Surrogate-model predictions

Calculations on Ti₅Si₄(100)/CaZn₂P₂(0001) with ML-estimated r²SCAN+rVV10 (remark: this method failed a lab check: work of separation) yield an interfacial work of separation of 2.2 J/m^2.